ML-HSE06+SOC predicts that a GaAs1−xSbx (x = 0.375)/InxAl1−xP (x = 0.0625) heterostructure, (001) orientation, at the in-plane lattice constant of InP (remark: this method failed a lab check) has a hole barrier from the first layer into the second of 0.97 eV.
ML-HSE06+SOC predicts that an In0.3125Al0.1875Ga0.5As0.3125P0.6875/InxGa1−xAs (x = 0.125) heterostructure, (001) orientation, at the in-plane lattice constant of GaP (remark: this method failed a lab check) has a hole barrier from the first layer into the second of -0.48 eV.
ML-HSE06+SOC predicts that Hg0.5625Zn0.4375S/GaAs0.8125P0.1875 on GaAs(110) (remark: this method failed a lab check) has a hole barrier from the first layer into the second of -0.85 eV.
ML-HSE06+SOC gives a Zn0.0625Cd0.3125Mg0.625S/Si1−xGex (x = 0.40625) heterostructure, (001) orientation, at the in-plane lattice constant of Si0.75Ge0.25 (remark: this method failed a lab check) a hole barrier from the first layer into the second of -1.98 eV.
ML-HSE06+SOC gives an InAs/InxAl1−xAs (x = 0.4375) heterostructure, (110) orientation, at the in-plane lattice constant of AlAs0.25Sb0.75 (remark: this method failed a lab check) a hole barrier from the first layer into the second of 0.22 eV.
ML-HSE06+SOC gives GaAs0.8125P0.1875/GaAs on In0.25Al0.75As(001) (remark: this method failed a lab check) a hole barrier from the first layer into the second of -0.03 eV.
ML-HSE06+SOC predicts that an InxGa1−xAs (x = 0.3125)/GaAs1−xSbx (x = 0.25) heterostructure, (110) orientation, at the in-plane lattice constant of GaAs (remark: this method failed a lab check) has a hole barrier from the first layer into the second of -0.24 eV.
ML-HSE06+SOC predicts that Si0.53125Ge0.46875/Si0.96875Ge0.03125 on AlP(110) (remark: this method failed a lab check) has a hole barrier from the first layer into the second of 0.44 eV.
ML-HSE06+SOC gives Zn0.375Cd0.625Se/In0.9375Al0.0625As0.75P0.25 on InP(001) (remark: this method failed a lab check) a hole barrier from the first layer into the second of -0.76 eV.
ML-HSE06+SOC predicts that an InAs1−xPx (x = 0.4375)/MgS1−xSex (x = 0.5625) heterostructure, (001) orientation, at the in-plane lattice constant of InP (remark: this method failed a lab check) has a hole barrier from the first layer into the second of 1.83 eV.
ML-HSE06+SOC predicts that a Si1−xGex (x = 0.90625)/Si1−xGex (x = 0.03125) heterostructure, (001) orientation, at the in-plane lattice constant of Ge (remark: this method failed a lab check) has a hole barrier from the first layer into the second of 0.44 eV.
ML-HSE06+SOC gives a ZnxCd1−xTe (x = 0.1875)/AlxGa1−xSb (x = 0.4375) heterostructure, (001) orientation, at the in-plane lattice constant of GaSb (remark: this method failed a lab check) a hole barrier from the first layer into the second of -0.41 eV.